Estimates, from a fitted model

Columns: ML-estimated θ_D [K]; ML-estimated formation enthalpy [eV per atom]; ML-estimated average atomic volume [Å^3]; ML-estimated compression modulus [gigapascals]; ML-estimated linear thermal expansion coefficient [10⁻⁶/K]
SrRh1.2Pt0.8Si2 = 321 -0.9 17.72 101 12
ZrInNiPd3 = 273 -0.64 15.86 162 12
NdSb2Ir2 = 222 -0.74 20.8 135 11
orthorhombic CeCr2CP [Cmcm, no. 63] = 418 -0.68 14.28 138 11
GdGa2Ru2 = 273 -0.51 17.47 121 10
Cr0.5Ru0.5 = 431 0.03 13.07 233 10
ErMgRh4 = 294 -0.52 16.46 163 10
Ca3MnO [Pm-3m] = 356 -1.3 22.9 52 17
SnTe3Os6 = 224 0.13 18.77 139 7.6
V0.3Nb0.7 = 288 -0.02 16.89 164 8.0
SrSb4 = 172 -0.46 31.7 32.1 16
Si3ZrSb5 = 251 -0.22 24.7 54 11
Fe1.98Sn0.66GeTe2 = 224 -0.17 20.6 51 16
Hf0.51Nb0.49 = 163 -0.06 20.0 127 7.4
Ni4Sb10.3Sn1.7 = 237 -0.19 22.8 84 13
FeGeSe3 = 207 -0.39 22.4 37.1 13